* rhombohedral calcium silver tin arsenide (CaAg$_{13}$Sn$_{18}$As$_5$) in R-3m, no. 166: ML-r2SCAN meta-GGA g(E$_F$) 0.321 per eV per atom